crystal, symmetry, system, method, result
Tb7MnO12, R-3, (11-20) surface, ML-r2SCAN, surface energy 1.24 J/m²
Fr3MnH5, I4/mcm, -, ML-HSE06, electronic permittivity 3.28